Estimated by a model fitted to DFT

monoclinic HfO2 [#14], (B_{Hf} + Ta_{Hf}) complex by ML-DFT-HSE06 (remark: shallow levels aren't counted) -> donor level (0/+) above E_v 0.76 eV